# Surrogate-model predictions

[ML-r²SCAN] VNi3 on β-Ga2O3(-201): energy per unit interface area = 0.9 J m-2
[ML-r2SCAN+U and HSE06] CoTi(VO4)2 (P-1): ε(0) = 24
[ML-r2SCAN with HSE06 band edges] Ca3AgSnAs3S10 (P4mm), Sn vacancy (remark: further charges may be stable): (-1/0) level relative to the valence band maximum = 0.5 eV
[an ML model of the study of adsorption in HSE06 (starting from r2SCAN's structures)] Ti3Sn3Sb5Te2Mo3 (P-1), (010) surface: HSE06 ΔE_ads(S) = -1.2 eV
[ML-r2SCAN with HSE06 band edges] BaCdTe2 (I-42d), Cd on Te's site, in the growth that favours it most (remark: further charges may be stable): energy of defect formation with the Fermi level at the gap centre = 1.8 eV
[ML-r²SCAN] Cu2CdSnS4 (I-42m) (remark: without LO-TO splitting): highest optical phonon frequency at Γ = 342 1/cm
[ML-r2SCAN+rVV10] amorphous silicon-boron-nitrogen-hydrogen (6 at.% Si, 75 at.% B, 6 at.% N and 13 at.% H, ρ = 2.751 g/cm³) (remark: a learned potential made the glass): Young's modulus = 417 GPa
[ML-r²SCAN] GaN2 (C2/m): enthalpy of formation = 0.0 eV per atom
[ML-r2SCAN with HSE06's shift] amorphous barium silicon oxynitride (Ba0.59Si0.41O0.434N0.651) (remark: a learned potential made the glass; this method failed a lab check): predicted E_Tauc = 3.0 eV
[ML-r2SCAN+rVV10 with HSE06 band edges] CuZn(110) on WO3(001) (monoclinic tungsten trioxide structure): Φ_Bn = 0.2 eV
[ML-r²SCAN] Ti8Nb14Zn21 (P-1): compression modulus = 137 GPa
[ML-HSE06] cesium calcium phosphate (P-1): predicted band gap E_g = 6.4 eV
[ML-r²SCAN] crystalline Nb3TiN4 on amorphous HfO2 (remark: a learned potential made the glass): W_sep (unrelaxed) = 2.0 J m-2
[ML-r2SCAN+rVV10] SnCoTe2 homobilayer (remark: this method failed a lab check): work of separation = 0.45 J m-2
[ML-RPBE] HfSc2C(13-1) (C2/m): carbon adsorption energy calculated with the RPBE functional = 0.6 eV
[ML-r2SCAN+rVV10] fcc Au(110) covered by perovskite YScO3(110), fit 3 (remark: this method failed a lab check): work of separation = 1.2 J m-2
[ML-r2SCAN+rVV10] cubic ScAl3(110) covered by trigonal La2O3(0001) (remark: this method failed a lab check): work of separation = 1.5 J m-2
[ML-r2SCAN+rVV10] Fe4AlSi3(321) (Im-3m): WF = 4.7 eV
[ML-HSE06] SrNbF7(10-1) (P2_1/m), from the bulk band edges: IP = 11.1 eV
[ML-HSE06] Ba2Hf7O16 (R-3): ε(0) = 19
[ML-HSE06 with spin–orbit coupling] interface of Ga0.25In0.75As with ZnTe on a (001) GaSb substrate (remark: this method failed a lab check): CBO (ZnTe relative to In0.75Ga0.25As) = 1.5 eV
[ML-r2SCAN+U] Ni2Ge3O8 (P2_1/c): compression modulus = 151 GPa
[ML-r²SCAN] Zr2FeSi(100) (Ama2): WF = 3.5 eV
[ML-HSE06] Fr2KGdI6 (Fm-3m), I vacancy (remark: further charges may be stable): (0/+1) level relative to the valence band maximum = 3.1 eV
[ML-r2SCAN+rVV10 with HSE06 band edges] Cd(0001)/LaInO3(100) interface: Φ_Bn = 1.3 eV
[ML-r²SCAN] KLi3Pa6Tl2S15 (I4/mcm) (remark: without LO-TO splitting): highest optical phonon frequency at Γ = 392 1/cm
[an ML model of a dielectric-dependent hybrid with spin–orbit coupling] interface of PbHfO3 with SrZrO3 on a (001) PbSnO3 substrate (remark: this method failed a lab check): VBO (PbHfO3 relative to SrZrO3) = 1.3 eV
[ML-r2SCAN+rVV10] amorphous N0.51Al0.43Si0.06 (ρ = 2.369 g/cm³) (remark: a learned potential made the glass): formation energy relative to the pure elements = -1.4 eV per atom
[ML-r²SCAN] K2GdBr5(100) (Pnma): IP = 6.5 eV
[ML-r2SCAN+rVV10] amorphous Si52Hf30Ba18 oxide (remark: a learned potential made the glass): ρ = 4.9 g/cm³
[ML-r2SCAN+rVV10] TcMo2Te6 (C222): electron band mass = 1.3 mₑ
[ML-r2SCAN+rVV10] Sn40As16Ir7Rh (Amm2): compression modulus = 75 GPa